Machine-learning estimates, not calculations

CdTe in F-43m, migration of interstitial F, zinc-blende, charge -1 | ML-estimated HSE06 | migration enthalpy: 0.9 eV
SiGe in F-43m, interstitial I in the -1 charge state, ordered zinc-blende | ML-predicted r2SCAN | hopping barrier for long-range diffusion: 1.41 eV
monoclinic HfO2, 0 state of vacancy-mediated Fe_Hf (V_Hf partner) | ML-predicted HSE06 | kinetic barrier to long-range diffusion: 3.34 eV
Cu2O in Pn-3m, interstitial tin diffusion, cuprite, charge 0 | surrogate HSE06 | migration barrier: 0.47 eV
InGaAs2 in P-4m2, migration of interstitial Li, ordered zinc-blende, charge +1 | ML-estimated r2SCAN | migration energy: 0.44 eV
GaN in P63mc, Cr migration by the interstitial mechanism, wurtzite, charge 0 | ML-r2SCAN | hopping barrier for long-range diffusion: 1.57 eV
InGaZnO4, interstitial S atoms [-2], ordered crystalline | surrogate r2SCAN | migration barrier: 1.18 eV
La2O3 in P-3m1, interstitially diffusing Pd carrying total charge +2, hexagonal | surrogate HSE06 | hopping barrier for long-range diffusion: 1.52 eV
TiO2, interstitial Re in charge state +5, anatase | ML-HSE06 | migration energy: 2.14 eV
SiC in F-43m, In interstitial with charge +3, 3C | estimated r2SCAN | migration energy: 3.26 eV
rhombohedral LaAlO3, +1 state of Co interstitial | ML-estimated r2SCAN | kinetic barrier to long-range diffusion: 2.2 eV
CaF2 in Fm-3m, interstitially diffusing Pd with charge 0, fluorite-type | estimated r2SCAN | kinetic barrier to long-range diffusion: 0.82 eV
BeO in P63mc, B in interstitial configuration carrying total charge +1, wurtzite | ML-estimated r2SCAN | rate-limiting migration barrier: 1.15 eV
wurtzite ZnO, Cu interstitial in the +2 charge state | surrogate r2SCAN | diffusion barrier: 0.5 eV